Surrogate-model predictions

ML-estimated r²SCAN+rVV10 run on hexagonal Pm(0001)/orthorhombic CuSbS₂(001) interface (remark: this method failed a lab check: work of separation) finished: work of separation (WoS) = 3.19 J/m²
ML-estimated r²SCAN+rVV10 run on orthorhombic Rb₂ZnCl₄(001)/orthorhombic PbO(100) interface finished: work of separation (WoS) = 0.22 J/m²
ML-estimated r²SCAN+rVV10 run on rhombohedral KSmS₂(101̄4)/orthorhombic BaZnF₄(010) interface finished: work of separation (WoS) = 0.71 J/m²
ML-estimated r²SCAN+rVV10 run on interface between Ru(0001) and LiYF₄(112) (remark: this method failed a lab check: a work of adhesion's change between two substrates) finished: interfacial cleavage energy = 0.63 J/m²
ML-estimated r²SCAN+rVV10 run on tetragonal MnIr(110)/cubic PbTiO₃(110) interface (remark: this method failed a lab check: work of separation) finished: work of separation (WoS) = 1.96 J/m²
ML-estimated r²SCAN+rVV10 run on orthorhombic CrB(111)/orthorhombic AlInN₂(100) [wurtzite (11-20)] interface (remark: this method failed a lab check: work of separation) finished: work of separation (WoS) = 2.43 J/m²
ML-estimated r²SCAN+rVV10 run on orthorhombic TiSi(001)/cubic GaP(110) interface (remark: this method failed a lab check: work of separation) finished: work of separation (WoS) = 1.39 J/m²
ML-estimated r²SCAN+rVV10 run on interface between TiAl(101) and RuB₂(210) (remark: this method has passed no lab check, and failed one on pairs that react) finished: interfacial cleavage energy = 3.95 J/m²
ML-estimated r²SCAN+rVV10 run on orthorhombic ZrTe₅(010)/trigonal ZrTe₂(0001) interface finished: work of separation (WoS) = 0.22 J/m²
ML-estimated r²SCAN+rVV10 run on hexagonal La(0001)/orthorhombic Nb₂C(100) interface finished: work of separation (WoS) = 3.13 J/m²
ML-estimated r²SCAN+rVV10 run on tetragonal Zr₃Ge(100)/rhombohedral NaYS₂(101̄4) interface (remark: this method failed a lab check: work of separation) finished: work of separation (WoS) = 1.43 J/m²
ML-estimated r²SCAN+rVV10 run on Pnma FeB(110) on P-3m1 Nd2O2Se(0001) (remark: this method failed a lab check: work of separation) finished: work of separation (WoS) = 1.33 J/m²
ML-estimated r²SCAN+rVV10 run on P21/m ZrTe3(10-1) on Fd-3m LaRu2(110) finished: work of separation (WoS) = 2.45 J/m²
ML-estimated r²SCAN+rVV10 run on P63/mmc WS2(0001) on P63/mmc Zr2N2S(0001) finished: work of separation (WoS) = 0.33 J/m²
ML-estimated r²SCAN+rVV10 run on tetragonal TiAl(101)/cubic AuZn(110) interface finished: work of separation (WoS) = 2.98 J/m²
ML-estimated r²SCAN+rVV10 run on P21/c PrCuS2(001) on Pnma CuSbS2(001) finished: work of separation (WoS) = 0.5 J/m²
ML-estimated r²SCAN+rVV10 run on rhombohedral RbSmSe₂(0001)/trigonal Te(101̄0) interface finished: work of separation (WoS) = 0.32 J/m²
ML-estimated r²SCAN+rVV10 run on hexagonal Pd₂Ge(101̄0)/monoclinic BiO₂(111̄) interface (remark: this method failed a lab check: work of separation) finished: work of separation (WoS) = 1.83 J/m²
ML-estimated r²SCAN+rVV10 run on tetragonal In(101)/cubic YSb(100) interface finished: work of separation (WoS) = 0.81 J/m²
ML-estimated r²SCAN+rVV10 run on hexagonal ScB₂(0001)/cubic InAs(111)A interface (remark: this method failed a lab check: work of separation) finished: work of separation (WoS) = 2.43 J/m²
ML-estimated r²SCAN+rVV10 run on hexagonal Ti₃SiC₂(0001)/4H SiC(0001)A interface (remark: this method failed a lab check: work of separation) finished: work of separation (WoS) = 5.38 J/m²
ML-estimated r²SCAN+rVV10 run on cubic V(110)/hexagonal CuScO₂(101̄0) interface (remark: this method failed a lab check: work of separation) finished: work of separation (WoS) = 3.06 J/m²
ML-estimated r²SCAN+rVV10 run on tetragonal CoPt(101)/trigonal Mg₃Sb₂(101̄1) interface (remark: this method failed a lab check: work of separation) finished: work of separation (WoS) = 1.84 J/m²
ML-estimated r²SCAN+rVV10 run on Pm-3m ThTe(110) on P63mc MoN(10-10) finished: work of separation (WoS) = 2.97 J/m²